P4 Zn1 (space group P4<sub>1</sub>2<sub>1</sub>2, tetragonal), Ca<sub>P</sub> by ML-HSE06 (remark: further charges may be stable) -> transition level ε(0/-) measured down from the CBM 1.20 eV
Na1 S4 Si1 Sr4 (space group I-4, tetragonal), Va<sub>Sr</sub> by ML-r²SCAN with HSE06 band edges (remark: further charges may be stable) -> transition level ε(0/-) measured down from the CBM 1.70 eV
RbIrS2 (space group R-3m), N on S's site by ML-r²SCAN+rVV10 with HSE06 band edges (remark: further charges may be stable) -> transition level ε(0/-) measured down from the CBM 1.27 eV
Au2 Cd1 Se4 Si1 (space group Pmn2<sub>1</sub>, orthorhombic), Au<sub>Cd</sub> by ML-DD-RSH-CAM (remark: further charges may be stable) -> transition level ε(0/-) measured down from the CBM 1.30 eV
SnGe6H12O4 (space group R-3m), H vacancy by ML-DD-RSH-CAM (remark: further charges may be stable) -> transition level ε(0/-) measured down from the CBM 1.97 eV
F1 Ga1 O4 Ra1 Sr2 (space group Pmm2, orthorhombic), Va<sub>F</sub> by ML-HSE06 (remark: further charges may be stable) -> transition level ε(0/-) measured down from the CBM 0.78 eV
MgIn2GeN4 (space group I-42m), In on Ge's site by ML-DD-RSH-CAM (remark: further charges may be stable) -> transition level ε(0/-) measured down from the CBM 1.55 eV
BaLaZrN3 (space group P21/c), N on Ba's site by ML-r²SCAN with HSE06 band edges (remark: further charges may be stable) -> transition level ε(0/-) measured down from the CBM 1.09 eV
Bi2 In1 N3 (space group Cmc2<sub>1</sub>, orthorhombic), Mg<sub>In</sub> by ML-HSE06 (remark: further charges may be stable) -> transition level ε(0/-) measured down from the CBM 1.28 eV
Zn2Si2SbAs3 (space group C2), Li on Zn's site by ML-HSE06 (remark: further charges may be stable) -> transition level ε(0/-) measured down from the CBM 1.38 eV
B2 Cs1 Nb1 O6 (space group Pmn2<sub>1</sub>, orthorhombic), Pt<sub>B</sub> by ML-DD-RSH-CAM (remark: further charges may be stable) -> transition level ε(0/-) measured down from the CBM 2.32 eV
In1 S3 Si1 (space group C2/m, monoclinic), F<sub>S</sub> by ML-r²SCAN+rVV10 with HSE06 band edges (remark: further charges may be stable) -> transition level ε(0/-) measured down from the CBM 0.38 eV
Ba3 F4 Na4 Ra1 Te4 (space group P-1, triclinic), Va<sub>Te</sub> by ML-DD-RSH-CAM (remark: further charges may be stable) -> transition level ε(0/-) measured down from the CBM 0.29 eV
K1 P1 S4 Sn1 (space group P2<sub>1</sub>/c, monoclinic), F<sub>S</sub> by ML-r²SCAN with HSE06 band edges (remark: further charges may be stable) -> transition level ε(0/-) measured down from the CBM 1.21 eV
tetragonal LiBO<sub>2</sub>, N<sub>O</sub> by ML-r²SCAN with HSE06 band edges (remark: further charges may be stable) -> transition level ε(0/-) measured down from the CBM 5.78 eV
Hf2N2Se (space group Immm), Dy on Hf's site by ML-r²SCAN with HSE06 band edges (remark: further charges may be stable; 4f levels left out) -> transition level ε(0/-) measured down from the CBM 2.82 eV
ordered W<sub>0.5</sub>Mo<sub>0.5</sub>TeSe (space group P-6m2, hexagonal), P<sub>Se</sub> by ML-r²SCAN+rVV10 with HSE06 band edges (remark: further charges may be stable) -> transition level ε(0/-) measured down from the CBM 0.82 eV
C1 F1 N2 Y1 (space group Cmcm, orthorhombic), Va<sub>N</sub> by ML-r²SCAN with HSE06 band edges (remark: further charges may be stable) -> transition level ε(0/-) measured down from the CBM 0.43 eV
As1 O4 Pr1 (space group P2<sub>1</sub>/c, monoclinic), As<sub>i</sub> by ML-HSE06 (remark: further charges may be stable; 4f levels left out) -> transition level ε(0/-) measured down from the CBM 2.27 eV
Bi1 Rb1 Te2 (space group R-3m, rhombohedral), Sb<sub>Te</sub> by ML-HSE06 (remark: further charges may be stable) -> transition level ε(0/-) measured down from the CBM 1.10 eV
Cu2ZnSiS4 (space group I-42m), Cu on Zn's site by ML-HSE06 (remark: further charges may be stable) -> transition level ε(0/-) measured down from the CBM 2.10 eV
Ag2 Cd1 Se4 Sn1 (space group Pc, monoclinic), N<sub>Se</sub> by ML-DD-RSH-CAM (remark: further charges may be stable) -> transition level ε(0/-) measured down from the CBM 0.84 eV
majindeite (Mg<sub>2</sub>Mo<sub>3</sub>O<sub>8</sub>), H<sub>i</sub> by ML-r²SCAN with HSE06 band edges (remark: further charges may be stable) -> transition level ε(0/-) measured down from the CBM 0.17 eV
AgInGeTe4 (space group I-4), Mg on In's site by ML-HSE06 (remark: further charges may be stable) -> transition level ε(0/-) measured down from the CBM 1.32 eV
C7Rb10Al3FSbO12P3 (space group P-1), P vacancy by ML-r²SCAN+rVV10 with HSE06 band edges (remark: further charges may be stable) -> transition level ε(0/-) measured down from the CBM 1.15 eV
double perovskite Sr<sub>2</sub>InNbO<sub>6</sub> (space group P2<sub>1</sub>/c, monoclinic), Li<sub>Sr</sub> by ML-r²SCAN with HSE06 band edges (remark: further charges may be stable) -> transition level ε(0/-) measured down from the CBM 4.38 eV
CaMg2As2 (space group P-3m1), Li on Ca's site by ML-HSE06 (remark: further charges may be stable) -> transition level ε(0/-) measured down from the CBM 1.92 eV
CdSnAsP (space group I212121), C on As's site by ML-DD-RSH-CAM (remark: further charges may be stable) -> transition level ε(0/-) measured down from the CBM 0.71 eV
ZrGeTe4 (space group Cmc21), F on Te's site by ML-r²SCAN+rVV10 with HSE06 band edges (remark: further charges may be stable) -> transition level ε(0/-) measured down from the CBM 0.12 eV
C<sub>7</sub>H<sub>10</sub>Fe<sub>3</sub>FNO<sub>12</sub>Au<sub>3</sub> (space group P-1, triclinic), Va<sub>Au</sub> by ML-r²SCAN+rVV10 with HSE06 band edges (remark: further charges may be stable) -> transition level ε(0/-) measured down from the CBM 1.62 eV
Mg1 O4 Sc2 (space group Fd-3m, cubic), N<sub>O</sub> by ML-r²SCAN with HSE06 band edges (remark: further charges may be stable) -> transition level ε(0/-) measured down from the CBM 3.36 eV
Ge1 Hg2 Te4 (space group P2<sub>1</sub>2<sub>1</sub>2<sub>1</sub>, orthorhombic), Al<sub>Ge</sub> by ML-r²SCAN with HSE06 band edges (remark: further charges may be stable) -> transition level ε(0/-) measured down from the CBM 0.83 eV